Estimated by a model fitted to DFT

estimated HSE06 run on 4H-SiC, nearest-neighbour pair of the C interstitial and the Bi-on-Si substitution finished: binding energy of the 0 complex = 0.87 eV
estimated HSE06 run on β-Si3N4, single Hf atom replacing Si immediately neighbouring P occupying one Si site finished: binding energy of the neutral pair = 0.95 eV